Estimates, from a fitted model

# ML-estimated bandgap [electron volts]; ML-estimated Debye temperature [K]
Ag1.12Na1.88YCl6: 4.67 180
BiGe0.2Te0.8Br: 0.64 130
Mn0.94Co0.06F2: 8.13 400
CsEu2Ta3O10: 2.19 350
SrZnSnS4: 2.86 260
ZnAs0.1P0.9H3CO4: 5.69 370
Rb0.92K0.08CeTeSe: 2.13 170
Mg0.1Ga1.9O3 (C2/m): 5.01 560
Ga5Sb3Te3: 0.94 230
Pb0.95Pd0.05Br2 (Pnma): 2.95 110
PtSnSe4: 1.00 200
Al3GaSb4: 1.33 290
Cs2SnI5.94F0.06: 1.27 98
NaCeO3: 3.23 390
CsMgBr3: 6.54 140
BaCs3Ag3S4: 2.49 170
Na0.12Ag2.88O: 1.40 190
Cs3P1.5As3.5O9: 4.15 190
Pr2S2Te2O13 (P-1): 4.49 290
TbAgS2: 2.24 230
Cs2AgBiBr4.93I1.07 (Fm-3m): 2.19 130
Hg2CBr2N2: 3.19 120
FeLu(SeO3)3: 2.74 300
Cd5Ga4Te4Se7: 1.85 180